Surrogate-model predictions

YGe₃(010)/Bi₂O₂S(110) interface | ML-estimated r2SCAN+rVV10 (remark: this method failed a lab check: work of separation) | ideal work of separation 2.12 J m⁻²
BaWO₄(001)/CsCl(110) interface | ML-estimated r2SCAN+rVV10 | ideal work of separation 0.31 J m⁻²
Mo₂N(101)/BaZrO₃(110) interface | ML-estimated r2SCAN+rVV10 (remark: this method failed a lab check: work of separation) | ideal work of separation 2.05 J m⁻²
TaN(101̄0) [P6̄2m]/IrGe(001) interface | ML-estimated r2SCAN+rVV10 | ideal work of separation 3.35 J m⁻²
Li₂SiO₃(100) (lithium metasilicate structure) with a Be(0001) overlayer | ML-estimated r2SCAN+rVV10 (remark: this method failed a lab check: a work of adhesion's change between two substrates) | ideal work of separation 0.46 J m⁻²
Hf₅Si₃(0001)/NiTe₂(0001) interface | ML-estimated r2SCAN+rVV10 | ideal work of separation 2.52 J m⁻²
Mo₃Si(110)/NiAl(110) interface | ML-estimated r2SCAN+rVV10 | ideal work of separation 4.3 J m⁻²
Ag₂F(011̄1)/RbErS₂(101̄4) interface | ML-estimated r2SCAN+rVV10 (remark: this method failed a lab check: work of separation) | ideal work of separation 0.9 J m⁻²
B₁₃C₂(0001)/Ca₃Ti₂O₇(110) interface | ML-estimated r2SCAN+rVV10 (remark: this method failed a lab check: work of separation) | ideal work of separation 2.25 J m⁻²
TaAs₂(201̄)/NiSi₂(111) interface | ML-estimated r2SCAN+rVV10 | ideal work of separation 1.71 J m⁻²
Nb(110)/Sr₂Ru₃O₁₀(100) interface | ML-estimated r2SCAN+rVV10 | ideal work of separation 3.98 J m⁻²
Ba₃SnO(110)/Ta(100) interface | ML-estimated r2SCAN+rVV10 | ideal work of separation 1.27 J m⁻²
ReB₂(112̄0) (rhenium diboride structure) with a Pt₃Sn(111) overlayer | ML-estimated r2SCAN+rVV10 (remark: this method has passed no lab check, and failed one on pairs that react) | ideal work of separation 3.91 J m⁻²
Pnma CaSnO3(001) on P63/mmc MoS2(0001) | ML-estimated r2SCAN+rVV10 | ideal work of separation 0.4 J m⁻²
CoGa₃(100)/FePt(100) interface | ML-estimated r2SCAN+rVV10 | ideal work of separation 3.47 J m⁻²
RbHoS₂(0001)/RbSmO₂(101̄4) interface | ML-estimated r2SCAN+rVV10 | ideal work of separation 0.4 J m⁻²
MgB-terminated MgB₂(101̄4) (aluminium diboride structure) with an Ag(111) overlayer | ML-estimated r2SCAN+rVV10 (remark: this method has passed no lab check, and failed one on pairs that react) | ideal work of separation 1.95 J m⁻²
LiF(100)/PbClF(001) interface | ML-estimated r2SCAN+rVV10 | ideal work of separation 0.22 J m⁻²
V₃S(101)/Li₂CN₂(101) interface | ML-estimated r2SCAN+rVV10 (remark: this method failed a lab check: work of separation) | ideal work of separation 0.98 J m⁻²
Sb₂Te(0001)/Ba₃SnO(100) interface | ML-estimated r2SCAN+rVV10 | ideal work of separation 1.24 J m⁻²
ZrO₂(001) (baddeleyite structure) with an Y(0001) overlayer | ML-estimated r2SCAN+rVV10 (remark: this method failed a lab check: a work of adhesion's change between two substrates) | ideal work of separation 2.4 J m⁻²
ZrGe₂(010)/Re(0001) interface | ML-estimated r2SCAN+rVV10 | ideal work of separation 3.95 J m⁻²
I4/mcm W5Si3(110) on P-3m1 SrZn2As2(10-11) | ML-estimated r2SCAN+rVV10 (remark: this method failed a lab check: work of separation) | ideal work of separation 1.74 J m⁻²
I-4 Cu2ZnSnS4(001) on I41/a SrMoO4(001) | ML-estimated r2SCAN+rVV10 | ideal work of separation 0.86 J m⁻²